| compound | theory | remark | estimated Eg (Tauc) [eV] |
|---|---|---|---|
| non-crystalline B0.94Mg0.06Ox | ML-r2SCAN with HSE06's shift | a learned potential made the glass; this method failed a lab check | 7.81 |
| amorphous Ge26Sb37As37 | ML-r2SCAN with HSE06's shift | a learned potential made the glass; this method failed a lab check | 0.31 |
| non-crystalline Ta0.71Hf0.14Si0.09Zr0.06O2.35 | ML-r2SCAN with HSE06's shift | a learned potential made the glass; this method failed a lab check | 4.78 |
| non-crystalline Zn0.59W0.26Si0.15O1.67 | ML-r2SCAN with HSE06's shift | a learned potential made the glass; this method failed a lab check | 4.16 |
| non-crystalline tantalum aluminum boron oxynitride (Ta0.57Al0.24B0.19O0.637N0.955) | ML-r2SCAN with HSE06's shift | a learned potential made the glass; this method failed a lab check | 3.25 |
| non-crystalline Sb0.83Te0.12S0.05 | ML-r2SCAN with HSE06's shift | a learned potential made the glass; this method failed a lab check | 0.27 |
| non-crystalline Sb0.41Ge0.21Te0.2Si0.18 | ML-r2SCAN with HSE06's shift | a learned potential made the glass; this method failed a lab check | 0.31 |
| non-crystalline Zr0.47Hf0.31B0.22O1.89 | ML-r2SCAN with HSE06's shift | a learned potential made the glass; this method failed a lab check | 5.26 |
| non-crystalline hafnium yttrium oxynitride (Hf0.88Y0.12O1.34N0.4) | ML-r2SCAN with HSE06's shift | a learned potential made the glass; this method failed a lab check | 3.83 |
| amorphous Si52La35Y13 oxide | ML-r2SCAN with HSE06's shift | a learned potential made the glass; this method failed a lab check | 6.34 |
| amorphous Hf76Ge10Pb9Fe5 oxide | ML-r2SCAN with HSE06's shift | a learned potential made the glass; this method failed a lab check | 4.46 |
| amorphous Ge9Se58Te33 | ML-r2SCAN with HSE06's shift | a learned potential made the glass; this method failed a lab check | 0.96 |
| non-crystalline B0.59Si0.35Zr0.06O1.71 | ML-r2SCAN with HSE06's shift | a learned potential made the glass; this method failed a lab check | 6.52 |
| non-crystalline Al0.63Hf0.21Si0.16O1.69 | ML-r2SCAN with HSE06's shift | a learned potential made the glass; this method failed a lab check | 6.03 |
| non-crystalline tantalum aluminum oxynitride (Ta0.88Al0.12O0.732N1.098) | ML-r2SCAN with HSE06's shift | a learned potential made the glass; this method failed a lab check | 3.12 |
| amorphous Hf48Fe34Al18 oxide | ML-r2SCAN with HSE06's shift | a learned potential made the glass; this method failed a lab check | 4.31 |
| amorphous Al46B30Mg24 oxynitride with 50% N | ML-r2SCAN with HSE06's shift | a learned potential made the glass; this method failed a lab check | 4.49 |
| non-crystalline Sr0.49La0.24Te0.22Hf0.05O1.39 | ML-r2SCAN with HSE06's shift | a learned potential made the glass; this method failed a lab check | 3.91 |
| amorphous Sb35Si41Te24 | ML-r2SCAN with HSE06's shift | a learned potential made the glass; this method failed a lab check | 0.51 |
| amorphous Ge27Ga6Te33Se34 | ML-r2SCAN with HSE06's shift | a learned potential made the glass; this method failed a lab check | 0.85 |
| non-crystalline Se0.73P0.14As0.13 | ML-r2SCAN with HSE06's shift | a learned potential made the glass; this method failed a lab check | 1.53 |
| amorphous Zr66Si34 oxide | ML-r2SCAN with HSE06's shift | a learned potential made the glass; this method failed a lab check | 5.36 |
| non-crystalline Sb0.84Se0.11As0.05 | ML-r2SCAN with HSE06's shift | a learned potential made the glass; this method failed a lab check | 0.27 |
| amorphous La81W19 oxide | ML-r2SCAN with HSE06's shift | a learned potential made the glass; this method failed a lab check | 4.39 |